Machine-learning estimates, not calculations

ScPt$_3$ (110)/Ba$_3$MgNb$_2$O$_9$ (11-20) interface
functional: ML-r2SCAN+rVV10
remark: this method failed a lab check: work of separation
work of separation: 1.7 J/m2

NbRu (101)/cubic ZnS (110) interface
functional: ML-r2SCAN+rVV10
remark: this method failed a lab check: work of separation
work of separation: 2.2 J/m2

Rh (001)/Al-terminated 211 MAX-structured Ti$_2$AlC (0001) interface
functional: ML-r2SCAN+rVV10
remark: this method has passed no lab check, and failed one on pairs that react
work of separation: 5.7 J/m2

hexagonal ZnS (10-10) [4H polytype]/ε-GaSe (0001) interface
functional: ML-r2SCAN+rVV10
work of separation: 0.3 J/m2

Im-3m Mo(100) on Pbcn Rh2S3(100)
functional: ML-r2SCAN+rVV10
remark: this method failed a lab check: work of separation
work of separation: 3.6 J/m2

HoMg (100)/Rb$_2$HgO$_2$ (001) interface
functional: ML-r2SCAN+rVV10
remark: this method failed a lab check: work of separation
work of separation: 1 J/m2

ZnCr$_2$O$_4$ (100)/cubic CdSe (100) interface
functional: ML-r2SCAN+rVV10
work of separation: 1.8 J/m2

SrSn (001)/YNiBi (110) interface
functional: ML-r2SCAN+rVV10
remark: this method failed a lab check: work of separation
work of separation: 1.3 J/m2

Bi$_2$TeO$_6$ (010)/MgSc$_2$S$_4$ (100) interface
functional: ML-r2SCAN+rVV10
work of separation: 1.6 J/m2

C2/m Sr2Ru3O10(10-1) on P21/m ZrSe3(001)
functional: ML-r2SCAN+rVV10
remark: this method failed a lab check: work of separation
work of separation: 0.4 J/m2

Nd$_2$O$_2$S (0001)/NdSF (001) interface
functional: ML-r2SCAN+rVV10
work of separation: 0.6 J/m2

FeNi$_3$ (111)/Ta$_2$B (001) interface
functional: ML-r2SCAN+rVV10
work of separation: 5 J/m2